Rough figures, taken from calculations and perturbed at random

| Crystal | Symmetry | Case | Functional | Remark | Result |
|---|---|---|---|---|---|
| α-quartz silica | - | C–H complex (C_O–H_i) | approximate HSE06 | - | complex binding energy ((C_O-H_i)^{×} from C_O′ + H_i^{•}, isolated defects minus complex) 4.54 eV |
| baddeleyite (zirconia) | - | Cl–vacancy complex (ClO–VO) | approximate HSE06 | - | complex binding energy ((Cl_O-V_O)^{•••} from Cl_O^{•} + V_O^{••}, isolated defects minus complex) 0.48 eV |
| monoclinic hafnium oxide | P2_1/c | Sn–Sr complex (SnHf–SrHf) | approximate HSE06 | some electrons of Sn_Hf–Sr_Hf(-4) may be the host's own | complex binding energy (Fermi level at the conduction band minimum, isolated defects minus complex) -0.55 eV |
| zinc-blende gallium arsenide | - | B–S complex (BGa–SAs) | approximate HSE06 | - | complex binding energy ((B_Ga-S_As)^{•} from B_Ga^{×} + S_As^{•}, isolated defects minus complex) -0.23 eV |
| InGaZnO4 (IGZO) | P2/m | Mg–O complex (Mg_Zn–O_i), atomically ordered alloy | approximate HSE06 | - | complex binding energy (Fermi level in the middle of the gap, isolated defects minus complex) -0.1 eV |
| wurtzite gallium nitride | P6_3mc | Li–Sc complex (LiGa–ScGa) | approximate HSE06 | - | complex binding energy ((Li_Ga-Sc_Ga)^{×} from Li_Ga^{×} + Sc_Ga^{×}, isolated defects minus complex) -0.23 eV |
| α-alumina | R-3c | Ca–H complex (Ca_Al–H_i) | approximate HSE06 | - | complex binding energy ((Ca_Al-H_i)^{••} from Ca_Al^{•} + H_i^{•}, isolated defects minus complex) 0.16 eV |
| wurtzite zinc oxide | - | N–Zn complex (N_O–Zn_i) | approximate HSE06 | - | complex binding energy ((N_O-Zn_i)^{•} from N_O′ + Zn_i^{••}, isolated defects minus complex) 1.58 eV |
| C (carbon) | Fd-3m | Ge–N complex (GeC–NC) | approximate HSE06 | - | complex binding energy (neutral pair from neutral constituents, isolated defects minus complex) 0.96 eV |
| bixbyite indium oxide | - | Ge–Mg complex (GeIn–MgIn) | approximate HSE06 | the host may rearrange around Mg_In(+1) | complex binding energy (Fermi level at the host's own trapped hole's level, isolated defects minus complex) -0.13 eV |
| HfZrO4 (HZO) | Pc | La–Sc complex (LaZr–ScHf), atomically ordered alloy | approximate HSE06 | - | complex binding energy ((La_Zr-Sc_Hf)^{×} from La_Zr^{×} + Sc_Hf^{×}, isolated defects minus complex) 1.66 eV |
| zinc-blende ZnSe | F-43m | Cl–In complex (ClSe–InZn) | approximate HSE06 | - | complex binding energy (Fermi level at the conduction band minimum, isolated defects minus complex) 1.3 eV |
| wurtzite aluminum nitride | P6_3mc | B–vacancy complex (BAl–VN) | approximate HSE06 | B_Al–v_N can rearrange into a lower defect | complex binding energy ((B_Al-V_N)^{•} from B_Al^{×} + V_N^{•}, isolated defects minus complex) 1.41 eV |
| beta-silicon carbide | - | Al–P complex (AlSi–PSi) | approximate HSE06 | - | complex binding energy ((Al_Si-P_Si)^{×} from Al_Si′ + P_Si^{•}, isolated defects minus complex) -0.01 eV |
| diamond cubic silicon | Fd-3m | Al–Zn complex (AlSi–ZnSi) | approximate HSE06 | - | complex binding energy ((Al_Si-Zn_Si)′ from Al_Si′ + Zn_Si^{×}, isolated defects minus complex) 0.99 eV |
| zinc-blende indium phosphide | F-43m | N–vacancy complex (NP–VIn) | approximate HSE06 | N_P–v_In(+1) can rearrange into a lower defect; the host may rearrange around N_P–v_In(+1); N_P–v_In can rearrange into a lower defect; v_In(0) can rearrange into a lower defect; the host may rearrange around v_In(0); v_In can rearrange into a lower defect | complex binding energy ((N_P-V_In)^{•} from N_P^{×} + V_In^{×} + h⁺, isolated defects minus complex) 0.81 eV |
| hexagonal boron nitride | - | C–Si complex (CN–SiB) | approximate HSE06 | - | complex binding energy (Fermi level in the middle of the gap, isolated defects minus complex) 1.29 eV |
| rutile tin dioxide | - | F–F complex (FO–FO) | approximate HSE06 | - | complex binding energy (Fermi level at the valence band maximum, isolated defects minus complex) -0.09 eV |
| zircon (ZrSiO4) | - | N–N complex (NO–NO) | approximate HSE06 | - | complex binding energy ((N_O-N_O)^{×} from N_O^{×} + N_O^{×}, isolated defects minus complex) 1.34 eV |
| cubic Y2O3 | Ia-3 | Hf on Y's site next to Hf on Y's site | approximate HSE06 | - | complex binding energy (Fermi level in the middle of the gap, isolated defects minus complex) -0.14 eV |
| 2H-WS2 | P63/mmc | Mo on W's site next to O on S's site | approximate HSE06 | - | complex binding energy (neutral pair from neutral constituents, isolated defects minus complex) -0.24 eV |
| beta-silicon nitride | - | P–O complex (P_Si–O_i) | approximate HSE06 | - | complex binding energy (neutral pair from neutral constituents, isolated defects minus complex) 3.38 eV |
| CuAu-I ordered InGaAs2 | P-4m2 | Be–Te complex (BeGa–TeAs), atomically ordered alloy | approximate HSE06 | - | complex binding energy (Fermi level at the conduction band minimum, isolated defects minus complex) 0.4 eV |
| HfSiO4 (hafnium silicate) | I4_1/amd | Al–B complex (AlSi–BSi) | approximate HSE06 | Al_Si–B_Si can rearrange into a lower defect | complex binding energy ((Al_Si-B_Si)^{×} from Al_Si′ + B_Si^{•}, isolated defects minus complex) 0.75 eV |